Ba<sub>5</sub>V<sub>3</sub>O<sub>12</sub>Cl (barium chlorovanadate) (P6<sub>3</sub>/m), neutral Va<sub>O</sub>, O-rich | ML-r2SCAN+U | formation energy: 5.44 eV
C<sub>6</sub>HfZr<sub>5</sub> (C2/m), neutral Vac<sub>C</sub>, C-rich | ML-DFT (r2SCAN) | formation energy: 0.98 eV
AlNi<sub>4</sub>PPd (P4/mmm), neutral Vac<sub>Pd</sub>, Pd-rich | ML-DFT (r2SCAN) | formation energy: 1.92 eV
CCrCuO<sub>6</sub> (P4<sub>2</sub>nm), neutral Vac<sub>Cr</sub>, Cr-rich | ML-r2SCAN+U | formation energy: 9.31 eV
La<sub>2</sub>NiSe (R3m), neutral Vac<sub>Se</sub>, Se-rich | ML-DFT (r2SCAN) | formation energy: 4.67 eV
GeNi<sub>3</sub>O<sub>16</sub>V<sub>4</sub> (P2/m), neutral Va<sub>V</sub>, V-rich | ML-r2SCAN+U+rVV10 | formation energy: 10.55 eV
Ca<sub>8</sub>N<sub>7</sub>P (F-43m), neutral Vac<sub>Ca</sub>, Ca-rich | ML-r2SCAN+rVV10 | formation energy: 3.71 eV
B<sub>6</sub>Ba<sub>7</sub>O<sub>18</sub>Sn (R-3), neutral Vac<sub>O</sub>, O-rich | ML-DFT (r2SCAN) | formation energy: 5.38 eV
Mn<sub>3</sub>Se<sub>4</sub>V (Cmm2), neutral Va<sub>V</sub>, V-rich | ML-DFT (r2SCAN) | formation energy: 1.88 eV
ordered CdTe<sub>0.2</sub>Se<sub>0.8</sub> (I-4m2), neutral Vac<sub>Se</sub>, Se-rich | ML-r2SCAN+rVV10 | formation energy: 2.91 eV
Sc3Mn2PtGe3 (Amm2), neutral Mn vacancy, Mn-rich | ML-DFT (r2SCAN) | formation energy: 1.17 eV
Gd<sub>3</sub>O<sub>3</sub>Se (I4<sub>1</sub>32), neutral Vac<sub>O</sub>, O-rich | ML-DFT (r2SCAN) | formation energy: 6.66 eV